{"compound": "InAs₁₋ₓSbₓ (x = 0.9375)/In₀.₉₃₇₅Al₀.₀₆₂₅As₀.₅P₀.₅ heterojunction, pseudomorphic on GaSb(001)", "method": "ML-HSE06 + spin-orbit coupling", "remark": "this method failed a lab check", "conduction band offset Ec(In₀.₉₃₇₅Al₀.₀₆₂₅As₀.₅P₀.₅) − Ec(InAs₀.₀₆₂₅Sb₀.₉₃₇₅) [eV]": -0.34}
{"compound": "AlₓGa₁₋ₓAs (x = 0.8125)/GaP₁₋ₓSbₓ (x = 0.3125) heterojunction, pseudomorphic on Ge(110)", "method": "ML-HSE06 + spin-orbit coupling", "remark": "this method failed a lab check", "conduction band offset Ec(GaP₀.₆₈₇₅Sb₀.₃₁₂₅) − Ec(Al₀.₈₁₂₅Ga₀.₁₈₇₅As) [eV]": 0.15}
{"compound": "In₀.₂₅Al₀.₁₂₅Ga₀.₆₂₅As/AlAs heterojunction, pseudomorphic on GaAs(001)", "method": "ML-HSE06 + spin-orbit coupling", "remark": "this method failed a lab check", "conduction band offset Ec(AlAs) − Ec(In₀.₂₅Al₀.₁₂₅Ga₀.₆₂₅As) [eV]": 0.20}
{"compound": "Zn₀.₄₃₇₅Mg₀.₅₆₂₅S₀.₆₈₇₅Te₀.₃₁₂₅/ZnSe heterojunction, pseudomorphic on ZnSe(001)", "method": "ML-HSE06 + spin-orbit coupling", "remark": "this method failed a lab check", "conduction band offset Ec(ZnSe) − Ec(Zn₀.₄₃₇₅Mg₀.₅₆₂₅S₀.₆₈₇₅Te₀.₃₁₂₅) [eV]": -0.30}
{"compound": "GaSb/AlₓGa₁₋ₓSb (x = 0.3125) heterojunction, pseudomorphic on InAs(110)", "method": "ML-HSE06 + spin-orbit coupling", "remark": "this method failed a lab check", "conduction band offset Ec(Al₀.₃₁₂₅Ga₀.₆₈₇₅Sb) − Ec(GaSb) [eV]": 0.21}
{"compound": "InₓGa₁₋ₓAs (x = 0.5)/AlSb heterojunction, pseudomorphic on In₀.₄₉Ga₀.₅₁As(110)", "method": "ML-HSE06 + spin-orbit coupling", "remark": "this method failed a lab check", "conduction band offset Ec(AlSb) − Ec(In₀.₅Ga₀.₅As) [eV]": 0.66}
{"compound": "In0.1875Al0.8125N/In0.1875Al0.3125Ga0.5N on GaN(0001)", "method": "ML-HSE06 + spin-orbit coupling", "remark": "this method failed a lab check", "conduction band offset Ec(In₀.₁₈₇₅Al₀.₃₁₂₅Ga₀.₅N) − Ec(In₀.₁₈₇₅Al₀.₈₁₂₅N) [eV]": -0.50}
{"compound": "InAs₁₋ₓSbₓ (x = 0.25)/InAs heterojunction, pseudomorphic on InP(001)", "method": "ML-HSE06 + spin-orbit coupling", "remark": "this method failed a lab check", "conduction band offset Ec(InAs) − Ec(InAs₀.₇₅Sb₀.₂₅) [eV]": -0.08}
{"compound": "ZnTe/In₀.₅Al₀.₁₈₇₅Ga₀.₃₁₂₅As₀.₅Sb₀.₅ heterojunction, pseudomorphic on ZnSe(001)", "method": "ML-HSE06 + spin-orbit coupling", "remark": "this method failed a lab check", "conduction band offset Ec(In₀.₅Al₀.₁₈₇₅Ga₀.₃₁₂₅As₀.₅Sb₀.₅) − Ec(ZnTe) [eV]": -0.74}
{"compound": "ZnS0.875Te0.125/Al0.0625Ga0.9375As0.75Sb0.25 on GaAs(110)", "method": "ML-HSE06 + spin-orbit coupling", "remark": "this method failed a lab check", "conduction band offset Ec(Al₀.₀₆₂₅Ga₀.₉₃₇₅As₀.₇₅Sb₀.₂₅) − Ec(ZnS₀.₈₇₅Te₀.₁₂₅) [eV]": 0.12}
{"compound": "InₓGa₁₋ₓP (x = 0.875)/GaAs heterojunction, pseudomorphic on In₀.₁₂₅Ga₀.₈₇₅As(001)", "method": "ML-HSE06 + spin-orbit coupling", "remark": "this method failed a lab check", "conduction band offset Ec(GaAs) − Ec(In₀.₈₇₅Ga₀.₁₂₅P) [eV]": 0.06}
{"compound": "Hg₀.₂₅Zn₀.₆₂₅Mg₀.₁₂₅Se/InP heterojunction, pseudomorphic on InAs(110)", "method": "ML-HSE06 + spin-orbit coupling", "remark": "this method failed a lab check", "conduction band offset Ec(InP) − Ec(Hg₀.₂₅Zn₀.₆₂₅Mg₀.₁₂₅Se) [eV]": 0.12}
{"compound": "GaAs/GaAs₁₋ₓSbₓ (x = 0.9375) heterojunction, pseudomorphic on In₀.₄₈₆Ga₀.₅₁₄As(110)", "method": "ML-HSE06 + spin-orbit coupling", "remark": "this method failed a lab check", "conduction band offset Ec(GaAs₀.₀₆₂₅Sb₀.₉₃₇₅) − Ec(GaAs) [eV]": 0.59}
{"compound": "GaAs₁₋ₓSbₓ (x = 0.5)/InₓAl₁₋ₓAs (x = 0.3125) heterojunction, pseudomorphic on In₀.₅₆₂₅Al₀.₄₃₇₅As(001)", "method": "ML-HSE06 + spin-orbit coupling", "remark": "this method failed a lab check", "conduction band offset Ec(In₀.₃₁₂₅Al₀.₆₈₇₅As) − Ec(GaAs₀.₅Sb₀.₅) [eV]": 0.30}
{"compound": "In0.375Al0.625Sb/In0.5Al0.0625Ga0.4375Sb on InAs(001)", "method": "ML-HSE06 + spin-orbit coupling", "remark": "this method failed a lab check", "conduction band offset Ec(In₀.₅Al₀.₀₆₂₅Ga₀.₄₃₇₅Sb) − Ec(In₀.₃₇₅Al₀.₆₂₅Sb) [eV]": -0.47}
{"compound": "InAs₁₋ₓPₓ (x = 0.875)/InAs₁₋ₓSbₓ (x = 0.5) heterojunction, pseudomorphic on InP(001)", "method": "ML-HSE06 + spin-orbit coupling", "remark": "this method failed a lab check", "conduction band offset Ec(InAs₀.₅Sb₀.₅) − Ec(InAs₀.₁₂₅P₀.₈₇₅) [eV]": -0.10}
{"compound": "Al₀.₉₃₇₅Ga₀.₀₆₂₅As₀.₃₁₂₅P₀.₆₈₇₅/In₀.₅₆₂₅Al₀.₀₆₂₅Ga₀.₃₇₅P heterojunction, pseudomorphic on GaAs₀.₆₂₅P₀.₃₇₅(001)", "method": "ML-HSE06 + spin-orbit coupling", "remark": "this method failed a lab check", "conduction band offset Ec(In₀.₅₆₂₅Al₀.₀₆₂₅Ga₀.₃₇₅P) − Ec(Al₀.₉₃₇₅Ga₀.₀₆₂₅As₀.₃₁₂₅P₀.₆₈₇₅) [eV]": 0.32}
{"compound": "AlAs0.4375Sb0.5625/Al0.375Ga0.625Sb on InAs(001)", "method": "ML-HSE06 + spin-orbit coupling", "remark": "this method failed a lab check", "conduction band offset Ec(Al₀.₃₇₅Ga₀.₆₂₅Sb) − Ec(AlAs₀.₄₃₇₅Sb₀.₅₆₂₅) [eV]": 0.20}
{"compound": "InₓGa₁₋ₓAs (x = 0.25)/GaAs₁₋ₓPₓ (x = 0.875) heterojunction, pseudomorphic on In₀.₅Al₀.₅As₀.₀₆₂₅P₀.₉₃₇₅(001)", "method": "ML-HSE06 + spin-orbit coupling", "remark": "this method failed a lab check", "conduction band offset Ec(GaAs₀.₁₂₅P₀.₈₇₅) − Ec(In₀.₂₅Ga₀.₇₅As) [eV]": 0.32}
{"compound": "AlₓGa₁₋ₓSb (x = 0.5625)/AlSb heterojunction, pseudomorphic on AlSb(110)", "method": "ML-HSE06 + spin-orbit coupling", "remark": "this method failed a lab check", "conduction band offset Ec(AlSb) − Ec(Al₀.₅₆₂₅Ga₀.₄₃₇₅Sb) [eV]": 0.14}
{"compound": "Ge/In0.125Al0.875As on InP(001)", "method": "ML-HSE06 + spin-orbit coupling", "remark": "this method failed a lab check", "conduction band offset Ec(In₀.₁₂₅Al₀.₈₇₅As) − Ec(Ge) [eV]": 0.46}
{"compound": "In0.125Al0.875N/Al0.75Ga0.25N on In0.125Ga0.875N(0001)", "method": "ML-HSE06 + spin-orbit coupling", "remark": "this method failed a lab check", "conduction band offset Ec(Al₀.₇₅Ga₀.₂₅N) − Ec(In₀.₁₂₅Al₀.₈₇₅N) [eV]": 0.22}
{"compound": "CdₓMg₁₋ₓTe (x = 0.125)/CdTe heterojunction, pseudomorphic on Cd₀.₁₂₅Mg₀.₈₇₅Te(001)", "method": "ML-HSE06 + spin-orbit coupling", "remark": "this method failed a lab check", "conduction band offset Ec(CdTe) − Ec(Cd₀.₁₂₅Mg₀.₈₇₅Te) [eV]": -0.85}
{"compound": "InₓGa₁₋ₓSb (x = 0.125)/InAs₁₋ₓPₓ (x = 0.6875) heterojunction, pseudomorphic on InP(001)", "method": "ML-HSE06 + spin-orbit coupling", "remark": "this method failed a lab check", "conduction band offset Ec(InAs₀.₃₁₂₅P₀.₆₈₇₅) − Ec(In₀.₁₂₅Ga₀.₈₇₅Sb) [eV]": -0.59}
{"compound": "Hg0.375Zn0.5Cd0.125Te/CdS0.0625Te0.9375 on CdTe(001)", "method": "ML-HSE06 + spin-orbit coupling", "remark": "this method failed a lab check", "conduction band offset Ec(CdS₀.₀₆₂₅Te₀.₉₃₇₅) − Ec(Hg₀.₃₇₅Zn₀.₅Cd₀.₁₂₅Te) [eV]": 0.22}
{"compound": "AlₓGa₁₋ₓSb (x = 0.1875)/InₓAl₁₋ₓAs (x = 0.5625) heterojunction, pseudomorphic on InAs(001)", "method": "ML-HSE06 + spin-orbit coupling", "remark": "this method failed a lab check", "conduction band offset Ec(In₀.₅₆₂₅Al₀.₄₃₇₅As) − Ec(Al₀.₁₈₇₅Ga₀.₈₁₂₅Sb) [eV]": -0.53}
{"compound": "AlₓGa₁₋ₓAs (x = 0.25)/InₓAl₁₋ₓAs (x = 0.25) heterojunction, pseudomorphic on InP(110)", "method": "ML-HSE06 + spin-orbit coupling", "remark": "this method failed a lab check", "conduction band offset Ec(In₀.₂₅Al₀.₇₅As) − Ec(Al₀.₂₅Ga₀.₇₅As) [eV]": 0.53}
{"compound": "GaAs₁₋ₓSbₓ (x = 0.75)/GaAs₁₋ₓSbₓ (x = 0.5) heterojunction, pseudomorphic on In₀.₅Ga₀.₅P(001)", "method": "ML-HSE06 + spin-orbit coupling", "remark": "this method failed a lab check", "conduction band offset Ec(GaAs₀.₅Sb₀.₅) − Ec(GaAs₀.₂₅Sb₀.₇₅) [eV]": 0.00}
{"compound": "Si₁₋ₓGeₓ (x = 0.71875)/Ge₁₋ₓSnₓ (x = 0.03125) heterojunction, pseudomorphic on GaAs(110)", "method": "ML-HSE06 + spin-orbit coupling", "remark": "this method failed a lab check", "conduction band offset Ec(Ge₀.₉₆₈₇₅Sn₀.₀₃₁₂₅) − Ec(Si₀.₂₈₁₂₅Ge₀.₇₁₈₇₅) [eV]": -0.03}
{"compound": "InₓAl₁₋ₓAs (x = 0.8125)/In₀.₈₁₂₅Al₀.₁₈₇₅As₀.₈₇₅Sb₀.₁₂₅ heterojunction, pseudomorphic on InP(001)", "method": "ML-HSE06 + spin-orbit coupling", "remark": "this method failed a lab check", "conduction band offset Ec(In₀.₈₁₂₅Al₀.₁₈₇₅As₀.₈₇₅Sb₀.₁₂₅) − Ec(In₀.₈₁₂₅Al₀.₁₈₇₅As) [eV]": 0.00}
{"compound": "AlₓGa₁₋ₓP (x = 0.8125)/GaP heterojunction, pseudomorphic on GaAs(001)", "method": "ML-HSE06 + spin-orbit coupling", "remark": "this method failed a lab check", "conduction band offset Ec(GaP) − Ec(Al₀.₈₁₂₅Ga₀.₁₈₇₅P) [eV]": 0.24}
{"compound": "Cd₀.₈₁₂₅Mg₀.₁₈₇₅S₀.₃₇₅Se₀.₆₂₅/MgS₁₋ₓSeₓ (x = 0.1875) heterojunction, pseudomorphic on GaAs₀.₆₈₇₅Sb₀.₃₁₂₅(001)", "method": "ML-HSE06 + spin-orbit coupling", "remark": "this method failed a lab check", "conduction band offset Ec(MgS₀.₈₁₂₅Se₀.₁₈₇₅) − Ec(Cd₀.₈₁₂₅Mg₀.₁₈₇₅S₀.₃₇₅Se₀.₆₂₅) [eV]": 1.24}